Estimates, from a fitted model

# ML-estimated electronic permittivity; ML-estimated highest optical phonon frequency [cm⁻¹]
NbErO4, 4.57 820
BaMg2Zr2F14, 2.13 640
MoAg2Br2O3, 4.38 880
AuRbBr4O12, 3.61 880
PbMnLa2O6, 5.8 660
DyH3, 7.0 1500
NbEuI2Cl5, 4.29 350
Fe12Mg2Sr2O22, 4.83 750
Hg0.94Sr0.06Cl2, 3.48 310
FeCoO3, 7.5 650
Ti2CdSe4 (No. 227), 10.0 280
AuI3 (No. 14), 10.1 180
V2Sr3S8 (No. 166), 6.1 480
CuNaCl3, 2.97 330
Ga0.93In0.07P, 9.1 380